Estimates for ideal, clean interfaces

Formula	Functional	Work of interfacial separation [J m-2]
film of ScGe(010) (Cmcm) on Ru(0001) (P63/mmc)	surrogate r2SCAN+rVV10	3.29
film of Cs2S3(010) (Cmc21) on Cu3VS4(110) (P-43m)	surrogate r2SCAN+rVV10	0.6